Estimates for ideal, clean interfaces

formula	method	remark	work of separation W_sep [J m⁻²]
cubic HfRu(111)/hexagonal Ta2AlC(0001) stack	estimated r2SCAN+rVV10	-	5.09
Pb(001) on CoSi(110)	estimated r2SCAN+rVV10	this method has passed no lab check, and failed one on pairs that react	1.25